Task: estimate the ML-r2SCAN+rVV10 result for amorphous B22.8P9.7Na6.2O61.4 (remark: a learned potential made the glass).
Answer: density 2.3 g/cm³

Q: What does ML-r²SCAN give for amorphous ZrSiBN (atomic ratio Zr:Si:B:N = 44:31:7:18) (remark: a learned potential made the glass)?
A: The density is 5.4 g/cm³.

Q: What does ML-r2SCAN+rVV10 give for amorphous Ta13.6Sn11.9Zn8.5O66.1 (remark: a learned potential made the glass)?
A: The density is 7.1 g/cm³.

Q: What does ML-r²SCAN give for amorphous FeSiP (atomic ratio Fe:Si:P = 31:37:32) (remark: a learned potential made the glass)?
A: The density is 4.9 g/cm³.

Q: What does ML-r2SCAN+rVV10 give for amorphous Sb65Ge16S19 (remark: a learned potential made the glass)?
A: The density is 5.5 g/cm³.

Task: estimate the ML-r2SCAN+rVV10 result for amorphous Hf20.1Al12Ti3.2O64.7 (remark: a learned potential made the glass).
Answer: density 7.3 g/cm³

Q: What does ML-r2SCAN+rVV10 give for amorphous Ge39Sb24Se21Ag16 (remark: a learned potential made the glass)?
A: The density is 6.0 g/cm³.

Task: estimate the ML-r²SCAN result for amorphous CoCaB (atomic ratio Co:Ca:B = 69:19:12) (remark: a learned potential made the glass).
Answer: density 5.9 g/cm³

Q: What does ML-r2SCAN+rVV10 give for amorphous Si18.3Hf9Y7.3O65.5 (remark: a learned potential made the glass)?
A: The density is 4.7 g/cm³.

Task: estimate the ML-r2SCAN+rVV10 result for amorphous Si79Y17La4 oxide (remark: a learned potential made the glass).
Answer: density 3.0 g/cm³

Q: What does ML-r²SCAN give for amorphous FeCoAlB (atomic ratio Fe:Co:Al:B = 39:23:6:32) (remark: a learned potential made the glass)?
A: The density is 7.0 g/cm³.

Task: estimate the ML-r2SCAN+rVV10 result for amorphous GaGeSbTe (atomic ratio Ga:Ge:Sb:Te = 18:32:11:39) (remark: a learned potential made the glass).
Answer: density 5.5 g/cm³

Q: What does ML-r2SCAN+rVV10 give for amorphous In24Ta9As67 (remark: a learned potential made the glass)?
A: The density is 6.5 g/cm³.

Task: estimate the ML-r2SCAN+rVV10 result for amorphous Co49Sc40Zn11 oxide (remark: a learned potential made the glass).
Answer: density 4.8 g/cm³

Q: What does ML-r2SCAN+rVV10 give for amorphous Hf41In34Ga25 oxide (remark: a learned potential made the glass)?
A: The density is 7.6 g/cm³.

Q: What does ML-r2SCAN+rVV10 give for amorphous Zr31.8Li3.1O65.1 (remark: a learned potential made the glass)?
A: The density is 5.4 g/cm³.

Task: estimate the ML-r2SCAN+rVV10 result for amorphous Al28.1Ge13.9O34.2N23.8 (remark: a learned potential made the glass).
Answer: density 3.8 g/cm³

Task: estimate the ML-r2SCAN+rVV10 result for amorphous Sb63Sn37 oxide (remark: a learned potential made the glass).
Answer: density 6.0 g/cm³

Task: estimate the ML-r2SCAN+rVV10 result for amorphous Si68Ca26Mg6 oxynitride with 41% N (remark: a learned potential made the glass).
Answer: density 2.8 g/cm³

Task: estimate the ML-r2SCAN+rVV10 result for amorphous Sb43La6Ca51 (remark: a learned potential made the glass).
Answer: density 3.9 g/cm³

Task: estimate the ML-r2SCAN+rVV10 result for amorphous In81Sn12Si7 oxide (remark: a learned potential made the glass).
Answer: density 6.6 g/cm³

Q: What does ML-r2SCAN+rVV10 give for amorphous Ge17Hf11Si5.3O66.7 (remark: a learned potential made the glass)?
A: The density is 5.2 g/cm³.

Task: estimate the ML-r2SCAN+rVV10 result for amorphous Sr47Si38Ba15 oxide (remark: a learned potential made the glass).
Answer: density 4.1 g/cm³

Task: estimate the ML-r²SCAN result for amorphous FeNbB (atomic ratio Fe:Nb:B = 61:13:26) (remark: a learned potential made the glass).
Answer: density 7.4 g/cm³

Task: estimate the ML-r2SCAN+rVV10 result for amorphous B18.5La17.3Zr3.5O60.7 (remark: a learned potential made the glass).
Answer: density 4.9 g/cm³

Task: estimate the ML-r2SCAN+rVV10 result for amorphous GeAsTe (atomic ratio Ge:As:Te = 31:21:48) (remark: a learned potential made the glass).
Answer: density 5.3 g/cm³

Task: estimate the ML-r2SCAN+rVV10 result for amorphous Ge54S46 (remark: a learned potential made the glass).
Answer: density 3.8 g/cm³

Q: What does ML-r2SCAN+rVV10 give for amorphous Al59Nb19Ti17P5 oxide (remark: a learned potential made the glass)?
A: The density is 3.7 g/cm³.

Q: What does ML-r2SCAN+rVV10 give for amorphous Hf30.8B1.7Al1.4O66.2 (remark: a learned potential made the glass)?
A: The density is 9.1 g/cm³.

Q: What does ML-r2SCAN+rVV10 give for amorphous Si23.3B9.1Ge2.4O65.2 (remark: a learned potential made the glass)?
A: The density is 2.2 g/cm³.

Q: What does ML-r²SCAN give for amorphous CoBTe (atomic ratio Co:B:Te = 67:24:9) (remark: a learned potential made the glass)?
A: The density is 8.1 g/cm³.

Q: What does ML-r²SCAN give for amorphous CuAuP (atomic ratio Cu:Au:P = 57:32:11) (remark: a learned potential made the glass)?
A: The density is 12.0 g/cm³.